Estimated by a model fitted to DFT

Interstitial Co in the first coordination shell of substitutional Sn on the Hf site in monoclinic HfO2 was studied in ML-estimated HSE06, where its binding energy of the pair in charge state +2 equals 0.13 eV. The first-neighbour pair formed by a vacancy left by a missing C atom and a single Na interstitial in 3C-SiC was studied in surrogate HSE06, where its binding energy associated with v_C(+1) + Na_i(+1) → v_C–Na_i(+2) equals 0.41 eV.